P6/mmm LaCu2(0001) on P2/c YTaO4(001) was studied in ML-r2SCAN+rVV10 (remark: this method failed a lab check), where its work of separation equals 1.3 J/m².
Within ML-r2SCAN+rVV10, PrHg (100) on top of tetragonal lead titanate (210), coincidence cell 3 (remark: this method failed a lab check) is found to have a work of separation of 2.9 J/m².
strontium peroxide (001) on top of cesium hexachloroplumbate(IV) (111) was studied in ML-r2SCAN+rVV10 (remark: this method failed a lab check), where its work of separation equals 0.3 J/m².
Within ML-r2SCAN+rVV10, xenon (100) on top of calcium sulfate (100) (remark: this method failed a lab check) is found to have a work of separation of 0.1 J/m².
Within ML-r2SCAN+rVV10, Im-3m W(100) on P63/mmc WSe2(0001) (remark: this method failed a lab check) is found to have a work of separation of 1.4 J/m².
AlB2-type yttrium disilicide (11-20) on top of zinc oxide (11-20) was studied in ML-r2SCAN+rVV10 (remark: this method failed a lab check), where its work of separation equals 1.5 J/m².
manganese bismuth (10-10) on top of As2SO6 (001) was studied in ML-r2SCAN+rVV10 (remark: this method failed a lab check), where its work of separation equals 0.2 J/m².
R-3m Sr2NI(0001) on C2/c GdTaO4(010) was studied in ML-r2SCAN+rVV10 (remark: this method failed a lab check), where its work of separation equals 0.2 J/m².
Within ML-r2SCAN+rVV10, F-43m TaRuSb(110) on F-43m CdS(110) (remark: this method failed a lab check) is found to have a work of separation of 1.9 J/m².
chromia (01-12) on top of magnesium germanide (110) was studied in ML-r2SCAN+rVV10 (remark: this method failed a lab check), where its work of separation equals 1.3 J/m².
Within ML-r2SCAN+rVV10, barium metasilicate (001) on top of chromium (110), coincidence cell 2 (remark: this method failed a lab check) is found to have a work of separation of 1.3 J/m².
Within ML-r2SCAN+rVV10, P63/mmc V2GaC(0001) on Fm-3m SnF3(100) (remark: this method failed a lab check) is found to have a work of separation of 2.2 J/m².